Rough figures, taken from calculations and perturbed at random

approximate HSE06 predicts that interstitial Zr (Zr_{i}) diffusion in bixbyite Y2O3 (4+ charge state) (remark: r2SCAN's barrier changed by -0.51 eV from the smaller supercell to the larger, so it may not be converged in the cell's size; In r2SCAN a form with the displaced host atom further from the guest, or the host further rearranged, lies up to 0.5 eV below the lowest compact form) has a migration barrier in all three dimensions of 1.35 eV. approximate r²SCAN predicts that interstitial B (B_{i}) diffusion in GaN (3+ charge state) has a barrier to migration along the (0 0 1) plane of 1.4 eV.